Estimates, from a fitted model

# ML-estimated formation enthalpy [eV/at.]; ML-estimated volume per atom [Å³]; ML-estimated total thermal conductivity [W/m·K]; ML-estimated θ_D [K]; ML-estimated bulk modulus [GPa]
Li₂O₂Tm₂ = -2.24 14.41 13.9 361 83
Bi₂Cl₂₄Tl₆W₃ = -1.06 28.3 0.500 130 20.4
Bi₂CdCl₁₂Cs₄ = -1.67 32.7 0.318 158 19.2
CrH8O8 (C2/c) = -1.06 9.43 1.85 325 18.0
YCu₆.₃Ga₅.₇ = -0.28 14.55 30.2 374 111
Al₂GaV = -0.28 14.74 9.7 584 118
CoGe2 = -0.14 14.39 33.5 397 143
RbCa2Cu2F9 = -3.07 13.98 1.91 380 57
OsPt = 0.07 14.34 67 358 329
FeHO₈S₂ = -1.49 11.71 3.93 417 38.8
BrLiO₃ = -0.74 13.27 1.43 322 30.4
Cr₀.₂₅Ti₀.₇₅W₇ = -0.05 15.75 72 365 291
AsF3 = -2.19 16.48 1.29 186 9.1
FeMo₃ = 0.03 14.59 15.8 425 252
ZnO₀.₇₃S₀.₂₇ (P6₃mc) = -1.58 13.87 11.3 389 116
F₁₂Sb₂Sr = -2.77 14.73 1.35 249 23.9
Y3Fe2H6I3Br6 = -1.15 23.7 1.28 168 19.1
H₄O₃P₂ = -1.07 11.97 2.83 273 11.2
Mo₄Sb₃ = -0.09 19.31 12.0 318 122
KEuCl4 = -2.41 28.2 1.51 179 22.3
Li₅Se₃ = -1.38 18.31 4.61 355 35.7
As₂O₇Sn (P1̄) = -1.56 13.52 8.2 402 59
F₁₂H₃K₃SiSn = -2.66 13.80 0.72 250 21.4
Co₃Ge₄ = -0.17 13.87 12.6 385 147
NbO₀.₄₉N₀.₄₉ = -1.64 11.62 28.9 471 262
Li3CuS = -0.82 14.46 33.6 409 38.9
CeO = -3.16 16.16 15.5 386 131
Ge₂Mg = -0.12 21.4 10.7 302 54
DyAl3 = -0.45 19.27 47.6 402 77
Co₂Si₅ = -0.31 13.21 26.9 618 162
Cd₄₁Rh₈ = -0.15 20.3 29.2 214 78
BaGe4 = -0.35 24.0 6.8 255 44.8